Estimates, from a fitted model

# ML-estimated incompressibility [GPa]; ML-estimated linear thermal expansion coefficient [ppm/°C]; ML-estimated thermal conductivity [W/(m K)]
Rb₄Ge₂₄ = 53 15.6 7.3
AlHfSi = 130 10.3 22.2
MnHSe₄ = 28 17.0 1.75
NbO₄ = 32 18.0 3.24
Al0.01Ga0.99N = 200 3.9 89
FeSb = 80 15.3 5.6
Pt₃Mg₂ (P4/mbm, #127) = 160 12.4 75
Tb₀.₉₅Nd₀.₀₅ = 39 10.9 7.0
Re₀.₁Os₀.₉ (P6₃/mmc, #194) = 400 5.1 71
NaAs₂Ru₂ = 70 19.3 11.8
Cu₀.₃Co₀.₇Br (F4̄3m, #216) = 24 19.9 1.66
SCoGa = 90 10.8 8.3
FCl = 7.7 43.4 1.77
CuAs₂Se₄O₈F₁₂ = 19 21.1 1.39
AgLiN₂H₄ (P6₂22, #180) = 25 24.6 1.87
Co₄Si₂O₉H₂ = 100 9.5 3.50
KBSe₂ = 15 28.6 1.76
Ho2Se2O7 = 90 12.2 2.72
CoV = 200 10.1 37.2
H₂TeBr₅.₁Cl₀.₉ = 11 34.9 0.59
VNa₂SiO₅ (P4/nmm, #129) = 80 11.6 2.83
In₇Mo₃ = 100 12.1 5.2